Surrogate-model predictions

## hafnon, HfSiO4, Fe-on-Hf substitution and Zn occupying one Hf site side by side
surrogate HSE06 results
equilibrium binding energy at the valence band's top: -0.25 eV

## monoclinic HfO2, lanthanum replacing a hafnium atom beside indium at a hafnium site
ML-predicted HSE06 results
energy gain upon In_Hf(0) + La_Hf(0) → In_Hf–La_Hf(0): 1.25 eV

## monoclinic ZrO2 in P21/c, one F atom in place of a host O atom immediately neighbouring W substituting for Zr
ML-estimated HSE06 results
binding energy (positive if they attract) (F_O(0) + W_Zr(-1) + e⁻ → F_O–W_Zr(-2)): 0.39 eV

## β-Ga2O3, Li replacing a Ga atom beside In at a Ga site
ML-predicted HSE06 results
neutral-state association energy: 0.08 eV